# Approximate values from a learned model for known or invented materials

- Y(0001)/CaTiO<sub>3</sub>(001): ML-r²SCAN+rVV10 (remark: this method failed a lab check) work of separation 2.43 J/m²
- Pt(111)/NbB(111): ML-r²SCAN+rVV10 (remark: this method failed a lab check) work of separation 4.84 J/m²
- Ni(001)/TiSi(001): ML-r²SCAN+rVV10 (remark: this method failed a lab check) work of separation 4.30 J/m²
- Fe(110) on LaScO3(010) (orthorhombic perovskite structure): ML-r²SCAN+rVV10 (remark: this method failed a lab check) work of separation 1.77 J/m²
- NiAl(110)/Ti-terminated TiB<sub>2</sub>(0001): ML-r²SCAN+rVV10 (remark: this method failed a lab check) work of separation 4.39 J/m²
- Pd(001)/ZnWO<sub>4</sub>(010): ML-r²SCAN+rVV10 (remark: this method failed a lab check) work of separation 1.01 J/m²
- Ba(110) on AlN(11−20) (wurtzite structure): ML-r²SCAN+rVV10 (remark: this method failed a lab check) work of separation 1.15 J/m²
- Ta(110)/Li<sub>2</sub>SiO<sub>3</sub>(100): ML-r²SCAN+rVV10 (remark: this method failed a lab check) work of separation 0.81 J/m²
- Tl(0001)/LiCl(110): ML-r²SCAN+rVV10 (remark: this method failed a lab check) work of separation 0.28 J/m²
- Au(111)/Ti<sub>5</sub>Si<sub>3</sub>(10−10): ML-r²SCAN+rVV10 (remark: this method failed a lab check) work of separation 3.17 J/m²
- Na(110)/β-gallia-type Ga<sub>2</sub>O<sub>3</sub>(100): ML-r²SCAN+rVV10 (remark: this method failed a lab check) work of separation 0.73 J/m²
- Zr(0001)/HfN(110): ML-r²SCAN+rVV10 (remark: this method failed a lab check) work of separation 4.13 J/m²
- Pb(001)/N-terminated tungsten carbide-type TaN(10−12): ML-r²SCAN+rVV10 (remark: this method failed a lab check) work of separation 0.86 J/m²
- Co(0001)/LaAlO<sub>3</sub>(11−20): ML-r²SCAN+rVV10 (remark: this method failed a lab check) work of separation 1.40 J/m²
- Sr(111)/Ti-terminated Ti<sub>2</sub>SC(0001): ML-r²SCAN+rVV10 (remark: this method failed a lab check) work of separation 2.00 J/m²
- Ga(010)/HfSiO<sub>4</sub>(100): ML-r²SCAN+rVV10 (remark: this method failed a lab check) work of separation 0.75 J/m²